Learned estimates of DFT results for known or invented materials (not first-principles results):

| crystal | method | remark | Schottky barrier height for electrons [eV] |
|---|---|---|---|
| NiBi2–ZnO(10-10) interface | ML-r2SCAN with HSE06 band edges | this method failed a lab check | 0.00 |
| VNi2Ga on Si(110), with segregated Ga | ML-r2SCAN with HSE06 band edges | this method failed a lab check | 0.49 |
| Re2P–H-terminated diamond(111) interface | ML-r2SCAN with HSE06 band edges | this method failed a lab check | 4.90 |
| LaIr5–AlSb(110) interface | ML-r2SCAN with HSE06 band edges | this method failed a lab check | 0.85 |
| Sc5Sn3–GaP(110) interface | ML-r2SCAN with HSE06 band edges | this method failed a lab check | 1.02 |
| Ni2P–α-Ga2O3(0001) interface | ML-r2SCAN with HSE06 band edges | this method failed a lab check | 1.31 |
| VH2–AlGaSb2(001) interface | ML-r2SCAN with HSE06 band edges | this method failed a lab check | 0.38 |
| Pd5In3 on AlGaAs2(110) | ML-r2SCAN with HSE06 band edges | this method failed a lab check | 0.97 |
| PdCu3–H-terminated diamond(111) interface | ML-r2SCAN with HSE06 band edges | this method failed a lab check | 4.72 |
| Ti2Cu3–6H-SiC(0001) interface | ML-r2SCAN with HSE06 band edges | this method failed a lab check | 0.95 |
| LaPb3–GaN(000-1) interface | ML-r2SCAN with HSE06 band edges | this method failed a lab check | 1.22 |
| AuGa2–SiGe(110) interface | ML-r2SCAN with HSE06 band edges | this method failed a lab check | 0.86 |
| Nb3Pb–F-terminated diamond(100) interface | ML-r2SCAN with HSE06 band edges | this method failed a lab check | 0.84 |
| Pd3P–Si(100) interface, with Se segregation | ML-r2SCAN with HSE06 band edges | this method failed a lab check | 0.41 |
| Mo2B–GaAs(100) interface | ML-r2SCAN with HSE06 band edges | this method failed a lab check | 0.63 |
| ScPt on GaN(10-10) | ML-r2SCAN with HSE06 band edges | this method failed a lab check | 0.76 |